Surrogate-model predictions

Within surrogate HSE06, one La atom in place of a host Zr atom and one Sr atom in place of a host Zr atom on neighbouring sites in HfZrO4 [Pc] (an ordered alloy) is found to have a binding energy with pair and constituents neutral of 0.31 eV.

Within ML-estimated HSE06, In on Si's site next to interstitial Cl in diamond cubic Si [Fd-3m] is found to have an equilibrium binding energy at the conduction band's bottom of 0.66 eV.

Within ML-predicted HSE06, an extra, interstitial beryllium atom beside aluminum at a hafnium site in polar orthorhombic HfO2 is found to have a binding energy (positive if they attract) (Al_Hf(-1) + Be_i(0) → Al_Hf–Be_i(-1)) of 0.53 eV.

Within ML-estimated HSE06, substitutional Hf on the In sublattice next to P substituting for In in zinc-blende InP [F-43m] is found to have a binding energy for E_F pinned at mid-gap of -0.45 eV.

Zn on Si's site next to a vacancy of C in 4H-SiC was studied in ML-estimated HSE06, where its binding energy (positive if they attract) (Fermi level at the valence band's top) equals 1.97 eV.

A Mn_Ga substitution paired with interstitial oxygen in β-Ga2O3 was studied in surrogate HSE06, where its pair binding energy for a Fermi level at mid-gap equals 0.52 eV.

Interstitial O in the first coordination shell of one Cr atom in place of a host Ge atom in diamond-cubic Ge was studied in estimated HSE06, where its neutral complex dissociation energy equals 0.38 eV.

N on O's site next to interstitial vanadium (V, which isn't a vacancy) in theta-Al2O3 [C2/m] was studied in ML-hybrid DFT (HSE06), where its association energy (energy cost of separating the pair) for N(O)^{+1} + vanadium(i)^{+2} ⇌ (N(O)–vanadium(i))^{+3} equals -0.55 eV.